Bear in mind that GdHO2 has an ML-estimated band-gap energy of 6.0 electronvolts.
Bear in mind that CaAl0.0896Ga0.0704Co0.92Si1.92O6 has an ML-estimated highest phonon frequency of 1063 cm⁻¹.